Estimates, from a fitted model

For each compound: ML-estimated Poisson's ratio; ML-estimated mean atomic volume [Å³]; ML-estimated Young's modulus E [GPa]; ML-estimated formation enthalpy [eV/atom]
Ta<sub>0.94</sub>Ti<sub>0.06</sub>C<sub>0.98</sub> = 0.23 10.99 513 -0.75
CaAlTi<sub>3</sub>N = 0.24 16.48 169 -0.83
ZrGaAg2 = 0.36 17.54 100 -0.33
FeNi<sub>3</sub>C<sub>6</sub>O<sub>6</sub> = 0.31 12.53 94 -0.67
Zr<sub>4</sub>Co<sub>2</sub>In<sub>4.9</sub>Ga<sub>0.1</sub> = 0.26 19.87 151 -0.46
Im-3m Nb0.85Ta0.15V = 0.38 16.06 113 -0.06
Mg<sub>3</sub>Sb<sub>1.99</sub>S<sub>0.01</sub> = 0.33 26.2 40.0 -0.49
Ho<sub>2</sub>BaFe<sub>2</sub>O<sub>7</sub> = 0.30 12.90 186 -2.94
MnCu<sub>2</sub>Ge = 0.37 13.02 86 -0.07
Sb<sub>8.03</sub>Ni<sub>4</sub>Sn<sub>3.97</sub> = 0.27 22.7 103 -0.24
Mg<sub>0.98</sub>Sn<sub>0.02</sub>O = 0.19 9.41 296 -3.08